Estimates, from a fitted model

For each compound: ML-estimated band gap [eV]; ML-estimated linear coefficient of thermal expansion [ppm/K]; ML-estimated point of fusion [K]; ML-estimated Debye temperature Θ_D [K]; ML-estimated total thermal conductivity [W/(cm K)]
Ag0.05Na0.95InBr4: 3.59 28.2 590 130 0.0064
V2Rb3CuSe12: 1.06 24.9 850 160 0.0073
Sr2Si0.8Sn0.2Se2S2: 2.78 14.6 1400 240 0.0079
Cs0.91K0.09LiZnS2: 3.88 23.4 1300 270 0.0121
I0.95Br0.05Cl3 (space group P-1, triclinic): 2.18 40.0 330 130 0.0087
Ba2YCoO0.5S4.5: 1.50 13.4 1600 260 0.0111
Cd0.66Ca0.34O: 3.14 13.9 1800 390 0.0436
TiCu2O4: 2.01 9.5 1500 450 0.0355